Estimated by a model fitted to DFT

SiGe, ordered as zinc blende (the real alloy is random), interstitial Na as a nearest neighbour of the C-on-Ge substitution | surrogate HSE06 | binding energy of the complex formed via C_Ge(0) + Na_i(+1) + 2 e⁻ → C_Ge–Na_i(-1) 0.08 eV
HfO2 (Pca21), As at a site normally held by O adjacent to a single H interstitial | surrogate HSE06 (remark: shallow levels aren't counted) | +4/+2 charge-state transition energy above the VBM 1.86 eV
bixbyite In2O3 (Ia-3), Br_O-Sn_In complex | ML-HSE06 | binding energy of the neutral pair -0.59 eV
4H-SiC, Al on Si's site next to interstitial N | estimated HSE06 | energy gain upon Al_Si(0) + N_i(+1) → Al_Si–N_i(+1) 1.39 eV